Surrogate-model predictions

With surrogate r2SCAN+rVV10, we obtain for Im-3m Ta(110) on R-3m SnSb2Te4(0001) (remark: this method failed a lab check: work of separation) a work per unit area to separate the interface into two free surfaces of 2.7 J/m2.

With surrogate r2SCAN+rVV10, we obtain for Ibam Ti6Ge5(010) on Im-3m K(100) a work per unit area to separate the interface into two free surfaces of 1 J/m2.

With surrogate r2SCAN+rVV10, we obtain for Pnma Cr3C(010) on I-42d CuAlSe2(101) (remark: this method failed a lab check: work of separation) a work per unit area to separate the interface into two free surfaces of 3 J/m2.

Calculations on P-62m Pt2Ge(10-11) on P-3m1 SiTe2(0001) with surrogate r2SCAN+rVV10 yield a work per unit area to separate the interface into two free surfaces of 1.5 J/m2.

With surrogate r2SCAN+rVV10, we obtain for R3m GeTe(11-20) on I-42d AgGaTe2(110) a work per unit area to separate the interface into two free surfaces of 0.7 J/m2.

Calculations on P-6m2 TaN(10-10) on Cmc21 BaZnF4(010) with surrogate r2SCAN+rVV10 (remark: this method failed a lab check: work of separation) yield a work per unit area to separate the interface into two free surfaces of 0.6 J/m2.

With surrogate r2SCAN+rVV10, we obtain for P42/n Hf3Ge(110) on I41/a AgTcO4(001) (remark: this method failed a lab check: work of separation) a work per unit area to separate the interface into two free surfaces of 6 J/m2.

With surrogate r2SCAN+rVV10, we obtain for Pnma HfSi(110) on Fm-3m YB12(110) a work per unit area to separate the interface into two free surfaces of 4 J/m2.

Calculations on P6/mmm YSi2(11-20) on I4_1/amd Mg2NF(001) with surrogate r2SCAN+rVV10 (remark: this method failed a lab check: work of separation) yield a work per unit area to separate the interface into two free surfaces of 0.9 J/m2.

With surrogate r2SCAN+rVV10, we obtain for Fm-3m Co(111) on P63/mmc PdTe(0001) a work per unit area to separate the interface into two free surfaces of 2.4 J/m2.

Calculations on Cmcm TaB(010) on Pm-3n Mo3Si(100) with surrogate r2SCAN+rVV10 yield a work per unit area to separate the interface into two free surfaces of 5.1 J/m2.

Calculations on Fm-3m HfB12(110) on F-43m ZnS(100) with surrogate r2SCAN+rVV10 (remark: this method failed a lab check: work of separation) yield a work per unit area to separate the interface into two free surfaces of 1.9 J/m2.

With surrogate r2SCAN+rVV10, we obtain for C2/m TiO(20-1) on Pm-3m LaPb3(110) a work per unit area to separate the interface into two free surfaces of 1.3 J/m2.

With surrogate r2SCAN+rVV10, we obtain for P-43m Cu3NbSe4(110) on Pm-3m PbTiO3(110) a work per unit area to separate the interface into two free surfaces of 0.9 J/m2.

With surrogate r2SCAN+rVV10, we obtain for Pnma CuSbS2(001) on P4/nmm PrOI(001) a work per unit area to separate the interface into two free surfaces of 0.2 J/m2.

Calculations on Cmce Ga(001) on Fm-3m YB12(111) with surrogate r2SCAN+rVV10 yield a work per unit area to separate the interface into two free surfaces of 2.6 J/m2.

Calculations on Pnma TiSi(110) on Fm-3m Cs2PtCl6(100) with surrogate r2SCAN+rVV10 (remark: this method failed a lab check: work of separation) yield a work per unit area to separate the interface into two free surfaces of 0.5 J/m2.

Calculations on Cmcm TaB(010) on Cmcm ZrSi2(010) with surrogate r2SCAN+rVV10 yield a work per unit area to separate the interface into two free surfaces of 4.8 J/m2.

Calculations on Fm-3m ErAs(100) on R-3c CaCO3(10-14) with surrogate r2SCAN+rVV10 (remark: this method failed a lab check: work of separation) yield a work per unit area to separate the interface into two free surfaces of 0.7 J/m2.

Calculations on Cmcm HfTe5(010) on C2/c ZrMo2O8(20-1) with surrogate r2SCAN+rVV10 (remark: this method failed a lab check: work of separation) yield a work per unit area to separate the interface into two free surfaces of 0.3 J/m2.

Calculations on Fm-3m CeO2(111) on Pnnm RuSb2(010) with surrogate r2SCAN+rVV10 yield a work per unit area to separate the interface into two free surfaces of 0.6 J/m2.

Calculations on F-43m GaN(110) on Fm-3m SrF2(110) with surrogate r2SCAN+rVV10 yield a work per unit area to separate the interface into two free surfaces of 0.8 J/m2.

Calculations on P-3m1 MgCl2(0001) on Pm-3m CsBr(110) with surrogate r2SCAN+rVV10 yield a work per unit area to separate the interface into two free surfaces of 0.2 J/m2.

With surrogate r2SCAN+rVV10, we obtain for Im-3m Nb(110) on F-43m InP(110) (remark: this method failed a lab check: work of separation) a work per unit area to separate the interface into two free surfaces of 2.8 J/m2.